# Predictions of a model fitted to DFT (not calculations)

| formula | symmetry | system | method | remark | ionization potential [eV] |
|---|---|---|---|---|---|
| BaDy2MnS5 | I4/mcm | (102) surface, from the bulk band edges | ML-hybrid DFT (HSE06) | 4f levels left out | 5.49 |
| yttrium oxide | P4$_2$/mcm | (112)-oriented surface, from the bulk band edges | ML-DFT (r2SCAN) | - | 5.01 |
| Ba3CdTa2S9 | P-3m1 | (0001) surface, from the bulk band edges | ML-hybrid DFT (HSE06) | - | 5.09 |
| Ba3LaAlO6 | R-3c | (10-14) surface, from the bulk band edges | ML-DFT (r2SCAN) | - | 3.49 |